# A fitted model's guesses

| Crystal | Symmetry | Functional | Estimated Eg [eV] |
|---|---|---|---|
| TlBi6GdGe4Te15 | P2_1/c, No. 14 | ML-hybrid DFT (HSE06) | 1.08 |
| CrAuGeS3 | Cmcm, No. 63 | ML-hybrid DFT (HSE06) | 1.02 |
| Li2RbSbSe4 | I222, No. 23 | ML-hybrid DFT (HSE06) | 2.25 |
| Bi2BaRb7Te3AsS3 | P-1, No. 2 | ML-hybrid DFT (HSE06) | 1.79 |
| Mg2Ca2NaO2F5 | I4/mmm, No. 139 | ML-hybrid DFT (HSE06) | 5.50 |
| In3Al3Sc2O12 | R3, No. 146 | ML-hybrid DFT (HSE06) | 4.96 |
| La3YO6 | R3c, No. 161 | ML-G0W0 with spin-orbit coupling | 5.76 |
| La5O2NSe4 | C2/m, No. 12 | ML-hybrid DFT (HSE06) | 2.21 |
| boron monoxide (BO) | R3m, No. 160 | ML-HSE06+D3 | 4.50 |
| Mg2Ba2AsO6 | C2/m, No. 12 | ML-hybrid DFT (HSE06) | 1.50 |
| VLa3Te2 | C2/c, No. 15 | ML-hybrid DFT (HSE06) | 0.00 |
| Sc11Ir4 | Fm-3m | ML-hybrid DFT (HSE06) | 0.00 |